Estimated by a model fitted to DFT

a Ca(100) (Fm-3m)/InN(10-10) (P6_3mc) junction was studied in estimated r²SCAN+rVV10 (remark: this method failed a lab check: work of separation), where its work of separation equals 2.09 J/m2.

Pm-3m YAg(100) on Fm-3m RbBr(100) was studied in estimated r²SCAN+rVV10 (remark: this method failed a lab check: work of separation), where its work of separation equals 0.34 J/m2.

a LaSb(100) (Fm-3m)/WC(10-10) (P-6m2) junction was studied in estimated r²SCAN+rVV10, where its work of separation equals 1.79 J/m2.

La(001) on Y2Si2O7(111) (thortveitite structure) was studied in estimated r²SCAN+rVV10 (remark: this method failed a lab check: a work of adhesion's change between two substrates), where its work of separation equals 1.34 J/m2.

Pna21 ZnCl2(010) on P-3m1 Mg3Sb2(10-11) was studied in estimated r²SCAN+rVV10, where its work of separation equals 0.73 J/m2.

a ThSiO4(110) (I4_1/amd)/CaO2(001) (I4/mmm) junction was studied in estimated r²SCAN+rVV10, where its work of separation equals 1.13 J/m2.

Within estimated r²SCAN+rVV10, a V3Ge(110) (Pm-3n)/Nb2B3(010) (Cmcm) junction is found to have a work of separation of 5.56 J/m2.

Pm-3m ThRh3(100) on Pbam PbZrO3(001) was studied in estimated r²SCAN+rVV10 (remark: this method failed a lab check: work of separation), where its work of separation equals 2.46 J/m2.

Os(0001) on BiOCl(001) (matlockite structure) was studied in estimated r²SCAN+rVV10 (remark: this method failed a lab check: a work of adhesion's change between two substrates), where its work of separation equals 0.46 J/m2.

Pm-3m PdCu3(100) on F-43m NbFeSb(100) was studied in estimated r²SCAN+rVV10 (remark: this method failed a lab check: work of separation), where its work of separation equals 3.13 J/m2.

a WC(10-10) (P-6m2)/YSi2(001) (I4_1/amd) junction was studied in estimated r²SCAN+rVV10, where its work of separation equals 3.56 J/m2.

C2/c GdNbO4(010) on I222 Ag2BaSnSe4(001) was studied in estimated r²SCAN+rVV10, where its work of separation equals 0.55 J/m2.